Estimated by a model fitted to DFT

ML-estimated r2SCAN+rVV10 run on Ti(0001) on top of tetragonal BaTiO3(110) (remark: this method failed a lab check: work of separation) finished: work of separation = 2.8 J m⁻²
ML-estimated r2SCAN+rVV10 run on Fm-3m Co2MnSi(111) on Pm-3m TiRu(111) finished: work of separation = 4.5 J m⁻²
ML-estimated r2SCAN+rVV10 run on F-43m ScPdSb(110) on P21/c Ca3WO6(010) finished: work of separation = 1.6 J m⁻²
ML-estimated r2SCAN+rVV10 run on Mo3B2(110) on top of CaAg(111) finished: work of separation = 2.7 J m⁻²